Estimates for ideal, clean interfaces

[surrogate r²SCAN+rVV10] cubic scandium dodecaboride (100) on a cubic silicon(100) substrate (remark: this method failed a lab check: work of separation): work of separation = 2.6 J/m²
[surrogate r²SCAN+rVV10] orthorhombic iron monoboride (110) on a tetragonal BaNb4O6(001) substrate: work of separation = 1.48 J/m²
[surrogate r²SCAN+rVV10] tetragonal dinickel boride (101) on a cubic strontium telluride (100) substrate (remark: this method failed a lab check: work of separation): work of separation = 1.25 J/m²
[surrogate r²SCAN+rVV10] C2/m Sr2Ru3O10(10-1) on P-4m2 Ga2AsP(100) [zincblende (110)] (remark: this method failed a lab check: work of separation): work of separation = 2.19 J/m²
[surrogate r²SCAN+rVV10] Bi(0001) on BeO(10−10) (wurtzite structure) (remark: this method failed a lab check: a work of adhesion's change between two substrates): work of separation = 0.28 J/m²
[surrogate r²SCAN+rVV10] Cmcm CaAg(010) on Cmcm HfGe2(021): work of separation = 1.67 J/m²
[surrogate r²SCAN+rVV10] hexagonal tungsten carbide (10-10) on a cubic niobium iron antimonide (100) substrate (remark: this method failed a lab check: work of separation): work of separation = 3.88 J/m²
[surrogate r²SCAN+rVV10] cubic NdMg2(111) on a hexagonal iron monostannide (0001) substrate: work of separation = 2.65 J/m²
[surrogate r²SCAN+rVV10] cubic bismuth iridate (110) on a cubic rubidium hexachloroplatinate (110) substrate (remark: this method failed a lab check: work of separation): work of separation = 0.78 J/m²
[surrogate r²SCAN+rVV10] R-3m KLaTe2(11-20) on P4/nmm BiOBr(001): work of separation = 0.29 J/m²
[surrogate r²SCAN+rVV10] trigonal BaMg2Sb2(0001) on a cubic sodium sulfide (111) substrate: work of separation = 1.03 J/m²
[surrogate r²SCAN+rVV10] tetragonal Cr5B3(101) on a tetragonal Si3Ge(110) [diamond structure (100)] substrate (remark: this method failed a lab check: work of separation): work of separation = 3.92 J/m²
[surrogate r²SCAN+rVV10] Fm-3m YB12(110) on F-43m NbRuSb(110) (remark: this method failed a lab check: work of separation): work of separation = 3.32 J/m²
[surrogate r²SCAN+rVV10] hexagonal Zr5Ge3(10-10) on a cubic ZrRh3(100) substrate: work of separation = 4.93 J/m²
[surrogate r²SCAN+rVV10] lithium(110)/β-silicon nitride-type silicon nitride (0001) stack (remark: this method failed its lab check): work of separation = 2.29 J/m²
[surrogate r²SCAN+rVV10] hexagonal tungsten carbide (11-20) on an orthorhombic nickel monoboride (010) substrate: work of separation = 4.13 J/m²
[surrogate r²SCAN+rVV10] orthorhombic YGe(010) on a rhombohedral strontium nitride iodide (0001) substrate (remark: this method failed a lab check: work of separation): work of separation = 0.43 J/m²
[surrogate r²SCAN+rVV10] cubic sodium(100) on a rhombohedral Ba3As2O8(0001) substrate (remark: this method failed a lab check: work of separation): work of separation = 0.51 J/m²
[surrogate r²SCAN+rVV10] I-4 Ni3P(110) on R-3m TlBiS2(10-14) (remark: this method failed a lab check: work of separation): work of separation = 1.35 J/m²
[surrogate r²SCAN+rVV10] hexagonal tungsten carbide (11-20) on a trigonal Ti3O(10-10) substrate: work of separation = 4.91 J/m²
[surrogate r²SCAN+rVV10] Ir(001) on OsB2(210) (ruthenium diboride structure) (remark: this method has passed no lab check, and failed one on pairs that react): work of separation = 4.37 J/m²
[surrogate r²SCAN+rVV10] hexagonal magnesium diboride (10-10) on an orthorhombic palladium monogermanide (011) substrate: work of separation = 2.17 J/m²
[surrogate r²SCAN+rVV10] cubic HfMo2(110) on a tetragonal protactinium(110) substrate: work of separation = 4.22 J/m²
[surrogate r²SCAN+rVV10] orthorhombic V3B4(001) on a rhombohedral Ba2BiSbO6(10-14) substrate (remark: this method failed a lab check: work of separation): work of separation = 2.93 J/m²